Estimates for ideal, clean interfaces

Task: estimate the ML-r²SCAN+rVV10 result for Sn(100)/Pt₃Si(10-1).
Answer: work of separation 2.12 J/m²

Task: estimate the ML-r²SCAN+rVV10 result for MoN(11-20)/CaPdF₆(01-12) (remark: this method failed a lab check: work of separation).
Answer: work of separation 3.57 J/m²

Task: estimate the ML-r²SCAN+rVV10 result for LaSF(001)/Rb₃AuO(100).
Answer: work of separation 0.54 J/m²

Task: estimate the ML-r²SCAN+rVV10 result for Cmcm SrSn(010) on Pbcn V2C(010).
Answer: work of separation 1.99 J/m²

Q: What does ML-r²SCAN+rVV10 give for Pd(111)/Nb₂B₃(010)?
A: The work of separation is 4.92 J/m².

Q: What does ML-r²SCAN+rVV10 give for HfGe₂(010)/LaRu₂(110)?
A: The work of separation is 3.76 J/m².

Q: What does ML-r²SCAN+rVV10 give for MgB₂(10-11)/PrCd(110)?
A: The work of separation is 2.08 J/m².

Q: What does ML-r²SCAN+rVV10 give for Zr(0001)/Si₃N₄(10−10) (α-silicon nitride structure) (remark: this method failed its lab check)?
A: The work of separation is 3.57 J/m².

Q: What does ML-r²SCAN+rVV10 give for Mo₃Ga(110)/V₈N(100)?
A: The work of separation is 5.72 J/m².

Q: What does ML-r²SCAN+rVV10 give for Al(110)/Ca₃SiO(001) (remark: this method failed a lab check: work of separation)?
A: The work of separation is 1.53 J/m².

Task: estimate the ML-r²SCAN+rVV10 result for CoPt(100)/NiSb(0001).
Answer: work of separation 3.75 J/m²

Task: estimate the ML-r²SCAN+rVV10 result for Pbca ZnAs(100) on Pca21 ZrO2(100).
Answer: work of separation 0.68 J/m²